Surrogate-model predictions

| Crystal | Method | Remark | Work of separation W_sep [J m-2] |
|---|---|---|---|
| CoAl(110) on Si3N4(0001) (β-silicon nitride structure) | ML-estimated r2SCAN+rVV10 | this method failed its lab check | 2.27 |
| Tb(10-10) grown on hexagonal NbN(10-10) | ML-estimated r2SCAN+rVV10 | - | 3.31 |
| Pd3Te2(110) grown on TaN(10-10) (P-62m) | ML-estimated r2SCAN+rVV10 | - | 2.96 |
| Bi2MgO6(100) grown on Xe(100) | ML-estimated r2SCAN+rVV10 | - | 0.2 |
| Bi4O7(010) grown on TlInS2(0001) | ML-estimated r2SCAN+rVV10 | - | 1.02 |
| BaMoO4(101) grown on WS2(0001) | ML-estimated r2SCAN+rVV10 | - | 0.3 |
| ScAs(100) grown on TmOI(001) | ML-estimated r2SCAN+rVV10 | this method failed a lab check: work of separation | 0.47 |
| KNbO3(010) grown on BiInO3(010) | ML-estimated r2SCAN+rVV10 | - | 1.96 |
| ThNi2(0001) grown on Rb2PtCl6(111) | ML-estimated r2SCAN+rVV10 | this method failed a lab check: work of separation | 2.33 |
| Rh(110) grown on Tm2O2S(01-11) | ML-estimated r2SCAN+rVV10 | this method failed a lab check: work of separation | 2.01 |
| BaZnF4(010) grown on MnF2(100) | ML-estimated r2SCAN+rVV10 | - | 0.53 |
| Mo-terminated A15-structured Mo3Si(001)/Na(110) interface | ML-estimated r2SCAN+rVV10 | this method has passed no lab check, and failed one on pairs that react | 1.34 |